Compound  Space group  System  Theory  Remark  Result
rhombohedral CrPSe2  No. 166  -  ML-r²SCAN  -  Drude plasma frequency 2.03 eV
monoclinic PbGeSe2  No. 6  (001) surface  ML-r2SCAN+D4  -  E_surf 0.28 J/m^2
monolayer GaTe on NbC(100)  -  -  ML-r2SCAN+rVV10 with HSE06 band edges  this method failed a lab check  Schottky barrier Φn 0.30 eV
AcLa2In3O9  P-3m1  -  ML-r2SCAN+U  without LO-TO splitting  highest optical phonon frequency at Γ 668 cm^-1
K3YAl5RhO12  C2/c  -  ML-r2SCAN, quasi-harmonic to first order  -  average linear CTE at 300 K (r2SCAN) 6.9 ppm/°C
non-crystalline Si0.92Al0.08O1.73N0.15  -  -  ML-HSE  a learned potential made the glass  estimated Eg including tail states 5.46 eV
monoclinic RhFe3O6  No. 8  -  ML-r2SCAN+U  -  formation energy -1.46 eV atom⁻¹
a-NbTaO5–Si interface  -  -  ML-r2SCAN with hybrid band edges  a learned potential made the glass; this method failed a lab check  conduction band offset (insulator relative to the semiconductor) 0.30 eV
monolayer Bi2Te3 on 1T-TaS2  -  -  ML-r2SCAN+rVV10 with HSE06 band edges  this method failed a lab check  Schottky barrier Φn 0.06 eV
Rb9SrSn3As3S16  P-1  -  ML-r²SCAN  -  electron band mass 2.16 m0
monoclinic CaF2·2H2O  No. 12  -  ML-r2SCAN+rVV10  -  effective hole mass 4.7 m0
hexagonal MgCN2  No. 194  -  ML-HSE  -  high-frequency dielectric constant 3.13
orthorhombic Cu3AsS4(010)/cubic ZnS(110) heterojunction  -  -  ML-r2SCAN+rVV10 with HSE06 band edges  -  valence band offset ΔEv (positive if lower in the substrate) 1.05 eV
MgF2  P42/mnm  Fe on Mg's site, in the growth that favours it most  ML-r2SCAN with HSE06 band edges  further charges may be stable  formation energy (EF = Eg/2) 0.27 eV
amorphous Sb0.7In0.3O2.2 on GaN  -  -  ML-r2SCAN with hybrid band edges  a learned potential made the glass; this method failed a lab check  conduction band offset (insulator relative to the semiconductor) -0.90 eV
Rb3Y2ScTe6  Pban  -  ML-r2SCAN+rVV10  -  estimated band-gap energy 1.44 eV
rhombohedral ScSe2  No. 160  migration of the Se vacancy, path: the easiest  ML-r2SCAN+rVV10 on a learned potential's paths  -  Em 0.81 eV
hardystonite (ZnCa2Si2O7)  -  -  ML-r²SCAN  -  electron band mass 0.48 m0
non-crystalline Si0.42Y0.3Al0.2Sc0.08O0.93N0.52  -  -  ML-r²SCAN  a learned potential made the glass  ΔE_form -2.58 eV atom⁻¹
Bi2HfO4Se  P21/c  -  ML-r²SCAN  -  direction-averaged coefficient of linear thermal expansion (CLTE) at 300 K 9.5 ppm/°C
Nb2ReRuAu2  Pmma  -  ML-r²SCAN  -  shear modulus G 65 GPa
monoclinic UAg2Rb2Se4  No. 12  -  ML-r2SCAN+rVV10  -  electron band mass 6.9 m0
monoclinic PtCoTi2O6  No. 14  (10-1) surface, from the bulk band edges  ML-HSE  -  valence band maximum below the vacuum level 5.92 eV
tetragonal Sn2Ag2Sr  No. 129  (112) surface  ML-r²SCAN  -  E_ads(O) from r2SCAN -0.17 eV
ε-Ni3N(0001)/tetragonal CdAs2(100), fit 2  -  -  ML-r2SCAN+rVV10 with HSE06 band edges  this method failed a lab check  Schottky barrier Φn 0.07 eV
Cr(110) deposited on CuAlO2(01−12)  -  -  ML-r2SCAN+rVV10 with HSE06 band edges  -  Schottky barrier Φn 1.71 eV
NbN(100)–1L SnSe interface  -  -  ML-r2SCAN+rVV10 with HSE06 band edges  this method failed a lab check  Schottky barrier Φn 0.33 eV
non-crystalline Nb0.53Si0.47O0.93N0.89  -  -  ML-r2SCAN+rVV10  a learned potential made the glass  Young's modulus 131 GPa
Y9CdTaMo5O32  P1  (1-10) surface, from the bulk band edges  ML-HSE  -  valence band maximum below the vacuum level 7.69 eV
spodumene (AlLiSi2O6)  -  Ni_{Li}  ML-r2SCAN with HSE06 band edges  further charges may be stable  (0/-1) acceptor level above the valence band 6.28 eV
cubic AuCu24Dy4Na3O32  No. 204  -  ML-r2SCAN+U  4f levels left out  estimated band-gap energy 0.66 eV
CrPt/a-HfO2  -  -  ML-r²SCAN  a learned potential made the glass; this method failed a lab check  effective work function (EWF) 4.36 eV